Rh2ZnSe4 [Fd-3m, cubic] by ML-HSE06 hybrid DFT => electronic part of the relative permittivity (εel) 12.0